Estimates for ideal, clean interfaces

We ran estimated r2SCAN+rVV10 on the ZrC(100)/KO(110) interface (remark: this method failed a lab check: work of separation) and found that its work of separation per unit area is 0.8 J/m^2. We ran estimated r2SCAN+rVV10 on R-3m LiPb(11-20) on Pnma Mg2SiO4(100) (remark: this method failed a lab check: work of separation) and found that its work of separation per unit area is 1.12 J/m^2. We ran estimated r2SCAN+rVV10 on the IrO₂(101)/ScPd₃(100) interface and found that its work of separation per unit area is 3.98 J/m^2. When Cmmm Ta5B6(111) on Fm-3m ErAs(100) is calculated with estimated r2SCAN+rVV10, the work of separation per unit area is 2.28 J/m^2. We ran estimated r2SCAN+rVV10 on Cmc21 ZrGeTe4(010) on P-4m2 InGaSb2(100) [zincblende (110)] and found that its work of separation per unit area is 0.23 J/m^2. We ran estimated r2SCAN+rVV10 on the HoTe(100)/LiAlSi(110) interface (remark: this method failed a lab check: work of separation) and found that its work of separation per unit area is 1 J/m^2. When Fm-3m Ag(111) on R-3m AgScO2(0001) is calculated with estimated r2SCAN+rVV10 (remark: this method failed a lab check: work of separation), the work of separation per unit area is 1.66 J/m^2. We ran estimated r2SCAN+rVV10 on the MoSe₂(0001)/Sr₃V₂O₈(0001) interface and found that its work of separation per unit area is 0.35 J/m^2. When the Sc₃InN(110)/ZnTe(100) interface is calculated with estimated r2SCAN+rVV10 (remark: this method failed a lab check: work of separation), the work of separation per unit area is 1.73 J/m^2. We ran estimated r2SCAN+rVV10 on the C-type Pr₂O₃(110)/OsSb₂(110) interface and found that its work of separation per unit area is 1 J/m^2. We ran estimated r2SCAN+rVV10 on the Ru₂Si(100)/VB₂(10-11) interface and found that its work of separation per unit area is 4.24 J/m^2. When the Ag₂BaSnS₄(010)/SrIn₂P₂(0001) interface is calculated with estimated r2SCAN+rVV10, the work of separation per unit area is 1.19 J/m^2. When the LaSe(100)/Nb₂C(201) interface is calculated with estimated r2SCAN+rVV10, the work of separation per unit area is 1.89 J/m^2. We ran estimated r2SCAN+rVV10 on the Bi₂Ru₂O₇(100)/Sr₂Sn(100) interface (remark: this method failed a lab check: work of separation) and found that its work of separation per unit area is 2.78 J/m^2. We ran estimated r2SCAN+rVV10 on the PtGe(001)/YPt₃(100) interface and found that its work of separation per unit area is 3.47 J/m^2. We ran estimated r2SCAN+rVV10 on the PrHg(110)/NbPd₃(112) interface and found that its work of separation per unit area is 2.83 J/m^2. When P42/n Hf3Ge(110) on P21/c La2Si2O7(011) is calculated with estimated r2SCAN+rVV10 (remark: this method failed a lab check: work of separation), the work of separation per unit area is 1.78 J/m^2. We ran estimated r2SCAN+rVV10 on P4/mmm TiAl(101) on Pnma Sr2Ge(001) (remark: this method failed a lab check: work of separation) and found that its work of separation per unit area is 1.49 J/m^2. When the TiTe₂(0001)/TiS₂(0001) interface is calculated with estimated r2SCAN+rVV10 (remark: this method failed a lab check: work of separation), the work of separation per unit area is 0.3 J/m^2. When the K(111)/Ti₅Al₂C₃(0001) interface is calculated with estimated r2SCAN+rVV10, the work of separation per unit area is 0.85 J/m^2. When the Pd₃B(001)/ScB₁₂(110) interface is calculated with estimated r2SCAN+rVV10, the work of separation per unit area is 3.73 J/m^2. When the LaMg₃(111)/NbIr₃(100) interface is calculated with estimated r2SCAN+rVV10, the work of separation per unit area is 3.93 J/m^2. When the NiMnSb(100)/TiSb₂(110) interface is calculated with estimated r2SCAN+rVV10, the work of separation per unit area is 2.54 J/m^2. We ran estimated r2SCAN+rVV10 on the HoRh(111)/BaSnO₃(100) interface (remark: this method failed a lab check: work of separation) and found that its work of separation per unit area is 3.13 J/m^2.